Properties predicted by machine learning (not calculations):

| Compound | Symmetry | Functional | 66 component of the elastic stiffness tensor in Voigt notation [GPa] |
|---|---|---|---|
| Sr2Na3SbO6 | #70 | ML-r²SCAN | 47.5 |